crystal  symmetry  case  theory  result
Ag4Cu2ZnSb8  I-42m, #121  (101) surface plane  ML-RPBE  RPBE adsorption energy of OH 0.3 eV
Ti2AlO  P63/mmc, #194  (10-10) surface plane  ML-DFT (r2SCAN)  NH3 adsorption energy (r2SCAN) -1.0 eV
Pd6In2Te  P-62m, #189  (11-21) surface plane  an ML model of the study of adsorption in HSE06 (starting from r²SCAN's structures)  H adsorption energy (HSE06) -0.5 eV
BiLaO2  P63/mmc, #194  (10-10) surface plane  ML-RPBE  H adsorption energy (RPBE) -0.1 eV
Ba2VS4  Pnma, #62  (100) surface plane  ML-DFT (r2SCAN)  r2SCAN-calculated hydrogen adsorption energy ΔE_H -0.1 eV
PdGe2Te4  R-3m, #166  (10-14) surface plane  ML-DFT (r2SCAN)  r2SCAN-calculated hydrogen adsorption energy ΔE_H 0.1 eV
ZnTa10Cu7  C2/m  (001) surface  ML-DFT (r2SCAN)  r2SCAN-calculated oxygen adsorption energy ΔE_O 0.0 eV
ordered Mg0.125Zn0.875O  P3m1, #156  (0001) surface plane  an ML model of the study of adsorption in HSE06 (starting from r²SCAN's structures)  ΔE_ads(OH) at the HSE06 level 1.6 eV
Na2VSbSe2S3  Ama2, #40  (120) surface plane  ML-RPBE  RPBE adsorption energy of OH 0.5 eV
LaMgPd4Sn2  R-3m, #166  (01-18) surface plane  ML-RPBE  RPBE adsorption energy of OH -1.0 eV
MnV4S8  P63/mmc, #194  (0001) surface plane  ML-DFT (r2SCAN)  r2SCAN-calculated hydrogen adsorption energy ΔE_H 0.0 eV
LiEr3In4  P4/mmm, #123  (211) surface plane  ML-RPBE  H adsorption energy (RPBE) -0.6 eV
ordered Tl2Te0.5S2.5  I4/m, #87  (110) surface plane  an ML model of the study of adsorption in HSE06+D4 (starting from r²SCAN+rVV10's structures)  O adsorption energy (HSE06+D4) 1.8 eV
FeNbO4  P2/c, #13  (010) surface plane  an ML model of the study of adsorption in HSE06 (starting from r²SCAN's structures)  O adsorption energy (HSE06) 3.6 eV
Li2Mn2SiMo2C3  Fmmm, #69  (117) surface plane  an ML model of the study of adsorption in HSE06+D4 (starting from r²SCAN+rVV10's structures)  S adsorption energy (HSE06+D4) -2.4 eV
Ir3La4  C2/m, #12  (100) surface plane  an ML model of the study of adsorption in HSE06+D4 (starting from r²SCAN+rVV10's structures)  O adsorption energy (HSE06+D4) -2.2 eV
Pd9CuAu2  P4/mmm  (210) surface  ML-DFT (r2SCAN)  CO adsorption energy (r2SCAN) -2.1 eV
GaTaO4  C2/m, #12  (110) surface plane  an ML model of the study of adsorption in HSE06+D4 (starting from r²SCAN's structures)  OH adsorption energy (HSE06+D4) 1.9 eV
Ag3InS3  P21/c, #14  (100) surface plane  an ML model of the study of adsorption in HSE06 (starting from r²SCAN+rVV10's structures)  O adsorption energy (HSE06) 2.5 eV
Ca2Fe22O33  P1, #1  (31-4) surface plane  an ML model of the study of adsorption in HSE06 (starting from r²SCAN's structures)  ΔE_ads(OH) at the HSE06 level -0.1 eV
Cu6Ge8Sb4Ir3  C2, #5  (22-1) surface plane  an ML model of the study of adsorption in HSE06+D4 (starting from r²SCAN's structures)  S adsorption energy (HSE06+D4) -0.9 eV
AlMo2O4  Fd-3m, #227  (551) surface plane  ML-DFT (r2SCAN)  r2SCAN-calculated hydrogen adsorption energy ΔE_H -1.0 eV
RuGe  Pnma, #62  (210) surface plane  ML-DFT (r2SCAN)  NH3 adsorption energy (r2SCAN) -1.0 eV
BaCd9Zn2  I41/amd  (001) surface  ML-RPBE  H adsorption energy (RPBE) 0.2 eV
CaIr2GaP  P4/nmm  (101) surface  an ML model of the study of adsorption in HSE06+D4 (starting from r²SCAN+rVV10's structures)  CO adsorption energy (HSE06+D4) -2.2 eV
LaY3Zn5Pt7  Cmme  (221) surface  ML-RPBE  H adsorption energy (RPBE) -0.4 eV
Sc2TiSe3  P21/m, #11  (100) surface plane  an ML model of the study of adsorption in HSE06 (starting from r²SCAN's structures)  ΔE_ads(H2O) at the HSE06 level -0.9 eV
PdSn2  Fm-3m, #225  (111) surface plane  ML-BEEF-vdW, on RPBE's structures  E_ads of CO (BEEF-vdW) -0.3 eV
Tb2Fe2Ge2C  P-31m, #162  (2-1-12) surface plane  ML-RPBE  H adsorption energy (RPBE) -0.6 eV
V2Fe3Ga3  Pmmm, #47  (122) surface plane  ML-RPBE  O adsorption energy (RPBE) -1.3 eV
Co2AuAl  P4/nmm, #129  (001) surface plane  ML-DFT (r2SCAN)  r2SCAN-calculated fluorine adsorption energy ΔE_F 0.5 eV
Lu2Ge2O7  Fd-3m, #227  (111) surface plane  an ML model of the study of adsorption in HSE06+D4 (starting from r²SCAN's structures)  H2O adsorption energy (HSE06+D4) -1.5 eV